Estimates for ideal, clean interfaces

Task: estimate the surrogate r2SCAN+rVV10 result for P-6m2 NbN(10-10) on I-42d CuGaTe2(110) (remark: this method failed a lab check: work of separation).
Answer: interface separation energy 0.47 J/m2

Task: estimate the surrogate r2SCAN+rVV10 result for InSe(0001) [P6̄m2] with a K₂PdCl₆(111) [Fm3̄m] overlayer.
Answer: interface separation energy 0.22 J/m2

Q: What does surrogate r2SCAN+rVV10 give for BaSnO₃(110) [Pm3̄m] with a CuSe₂(010) [Pnnm] overlayer (remark: this method failed a lab check: work of separation)?
A: The interface separation energy is 0.65 J/m2.

Task: estimate the surrogate r2SCAN+rVV10 result for Pd₇Se₄(100) [P2₁2₁2] with a LuS(100) [Fm3̄m] overlayer.
Answer: interface separation energy 2.61 J/m2

Q: What does surrogate r2SCAN+rVV10 give for Zn(0001) [P6₃/mmc] with a ThGe(100) [Fm3̄m] overlayer?
A: The interface separation energy is 1.49 J/m2.

Task: estimate the surrogate r2SCAN+rVV10 result for LaSe(100) [Fm3̄m] with a ZrN(100) [Fm3̄m] overlayer.
Answer: interface separation energy 0.92 J/m2

Q: What does surrogate r2SCAN+rVV10 give for Im-3m Li(111) on Fm-3m PtIn2(111)?
A: The interface separation energy is 1.91 J/m2.

Task: estimate the surrogate r2SCAN+rVV10 result for R-3m SrSn2As2(0001) on C2/m NbTe2(10-1).
Answer: interface separation energy 0.33 J/m2

Q: What does surrogate r2SCAN+rVV10 give for the Sr(111)/LaGaO₃(120) (orthorhombic perovskite type) interface (remark: this method failed a lab check: a work of adhesion's change between two substrates)?
A: The work of interfacial separation per unit area is 1.49 J/m2.

Q: What does surrogate r2SCAN+rVV10 give for Sr₃BiN(100) [Pm3̄m] with an AlTi₄N₃(0001) [P6₃/mmc] overlayer (remark: this method failed a lab check: work of separation)?
A: The interface separation energy is 1.97 J/m2.

Q: What does surrogate r2SCAN+rVV10 give for P21/m Ir4Si5(10-1) on P6/mmm HfB2(0001)?
A: The interface separation energy is 4.65 J/m2.

Q: What does surrogate r2SCAN+rVV10 give for Ca₃V₂O₈(100) [C2/m] with a Ni₂Si(100) [Pnma] overlayer (remark: this method failed a lab check: work of separation)?
A: The interface separation energy is 1.27 J/m2.

Task: estimate the surrogate r2SCAN+rVV10 result for Fm-3m Pt(100) on P42/mnm MoO2(001).
Answer: interface separation energy 2.2 J/m2

Task: estimate the surrogate r2SCAN+rVV10 result for In₂O₃(110) [Ia3̄] with a Nb₃Te(110) [Pm3̄n] overlayer (remark: this method failed a lab check: work of separation).
Answer: interface separation energy 3.59 J/m2

Q: What does surrogate r2SCAN+rVV10 give for PbS(110) [Fm3̄m] with a TbAs(100) [Fm3̄m] overlayer (remark: this method failed a lab check: work of separation)?
A: The interface separation energy is 0.76 J/m2.

Task: estimate the surrogate r2SCAN+rVV10 result for Pd(001) on ThO2(111) (fluorite structure) (remark: this method failed a lab check: a work of adhesion's change between two substrates).
Answer: work of interfacial separation per unit area 1.37 J/m2

Q: What does surrogate r2SCAN+rVV10 give for W(110) [Im3̄m] with a LaCuO₃(011̄2) [R3̄c] overlayer?
A: The interface separation energy is 5.94 J/m2.

Q: What does surrogate r2SCAN+rVV10 give for TlAgTe(001) [Pnma] with a PbS(111) [Fm3̄m] overlayer?
A: The interface separation energy is 0.64 J/m2.

Task: estimate the surrogate r2SCAN+rVV10 result for Imm2 Cu2SnTe3(010) on P3121 Te(10-10) (remark: this method failed a lab check: work of separation).
Answer: interface separation energy 0.47 J/m2

Q: What does surrogate r2SCAN+rVV10 give for I4/mmm TiGa3(101) on Pnma GeS(001) (remark: this method failed a lab check: work of separation)?
A: The interface separation energy is 0.8 J/m2.

Task: estimate the surrogate r2SCAN+rVV10 result for Pt3Sn(111) on TaN-ended Ta2N(10−11) (ε-Fe2N structure) (remark: this method has passed no lab check, and failed one on pairs that react).
Answer: work of interfacial separation per unit area 3.1 J/m2

Task: estimate the surrogate r2SCAN+rVV10 result for CaF₂(110) [Fm3̄m] with an AuBr(001) [P4₂/ncm] overlayer.
Answer: interface separation energy 0.2 J/m2

Q: What does surrogate r2SCAN+rVV10 give for SrMg(100) [Pm3̄m] with a NbRu(110) [P4/mmm] overlayer?
A: The interface separation energy is 2.59 J/m2.

Task: estimate the surrogate r2SCAN+rVV10 result for W₅Si₃(110) [I4/mcm] with an Ir(111) [Fm3̄m] overlayer.
Answer: interface separation energy 5.81 J/m2